Surrogate-model predictions

* monoclinic HfO2 (#14), N interstitial paired with Be replacing Hf (N(i)–Be(Hf)): ML-HSE06 hybrid DFT binding energy (positive if they attract) (Be_Hf(-2) + N_i(+2) → Be_Hf–N_i(0)) 3.09 eV